The numbers that follow are not calculations or measurements: all are machine-learned estimates of what the specified method would give. Some random noise has been added.

Turning to the complex formed when one Ag atom in an interstitial position joins a cluster of one Ga substituted next to a vacancy in germanium (remark: all defects neutral), the estimated HSE06 binding energy of the added interstitial amounts to 3.8 eV.
The estimated HSE06 data give the cumulative binding energy for a single Se2MgV defect in Si (Fd-3m) (remark: all defects neutral) as 7.6 eV.
Using estimated HSE06, we find that the binding energy for a complex of W at a site normally held by Si and Cd occupying one Si site at nearest-neighbour separation in Si (Fd-3m) (remark: all defects neutral) is 0.21 eV.
Q: What is the estimated HSE06 pairing energy (isolated neutral defects minus neutral pair, positive if bound) for the Br-on-Si substitution as a nearest neighbour of interstitial Ru in SiGe, ordered as zinc blende (the real alloy is random)? A: 1.9 eV.
We report the estimated HSE06 neutral-state binding energy for Ge (Fd-3m) with substitutional Mo sitting right next to an extra C atom between lattice sites as about 2.8 eV.
Checked the estimated HSE06 interstitial trapping energy for the dopant-decorated vacancy As2V in germanium with an extra N atom between lattice sites attached (remark: all defects neutral) and got 2.33 eV.
Checked the estimated HSE06 pair binding energy (neutral charge states, negative if unbound) for germanium containing substitutional Zn on the Ge site and interstitial Ag as nearest neighbours and got 1.4 eV.
Within the estimated HSE06 approximation, the total cluster binding energy for a vacant site bordered by three Be and one P in substitutional positions in Ge (remark: all defects neutral) takes the value 3.3 eV.
The value we adopt for the estimated HSE06 pair binding energy of the 1NN complex of F substituting for Ge with a single Zn interstitial in SiGe, ordered as zinc blende (the real alloy is random) (remark: all defects neutral) is 3.7 eV.
With exchange and correlation described by estimated HSE06, the total binding energy (neutral cluster relative to all its separate neutral parts, positive if bound) for a vacancy decorated with two Sn and two B on adjacent substitutional sites in Si is 2.9 eV.
For the binding energy of the added interstitial for Ge containing Al at an interstitial site attached to a vacancy whose nearest neighbours include one Zn (remark: all defects neutral), the estimated HSE06 value is 4.6 eV.
The estimated HSE06 neutral-interstitial binding energy for the complex formed when an extra Ti atom between lattice sites joins a dopant-vacancy complex of composition P3V in germanium is about 3.3 eV.
Estimated trapping energy (energy released when the neutral cluster binds one more neutral interstitial) for a vacancy with three Bi on neighbouring lattice sites in silicon after capturing an interstitial B atom (estimated HSE06): about 3.6 eV.
We consider a vacancy decorated with three Bi and one Zn on adjacent substitutional sites in Ge (Fd-3m), for which the estimated HSE06 vacancy-dopant cluster binding energy (amount by which the neutral cluster lies below all its isolated neutral parts) is 6.0 eV.
Within the estimated HSE06 approximation, the trapping energy (energy released when the neutral cluster binds one more neutral interstitial) for Si (Fd-3m) containing Ag at an interstitial site attached to a complex of one vacancy and three Sn on adjoining lattice sites takes the value about 2.3 eV.
Going by estimated HSE06, the sequential binding energy (energy with which the preformed neutral cluster holds one further neutral interstitial) for germanium containing an extra Ag atom between lattice sites attached to a vacancy decorated with two Te on adjacent substitutional sites should be 2.4 eV.
The value we adopt for the estimated HSE06 binding energy of the added interstitial of the Fe interstitial trapped by the P2V cluster in Ge (remark: all defects neutral) is 3.9 eV.
